compound & symmetry & method & predicted onset energy in excess of the band gap E$_g$ [eV] \\
\hline
Ga$_2$TeS$_2$ & #109 & ML-r2SCAN+rVV10 shifted to the HSE06 gap & 0.12 \\
Cs$_3$NbSe$_4$ & #217 & ML-r2SCAN+rVV10 shifted to the HSE06 gap & 0.03 \\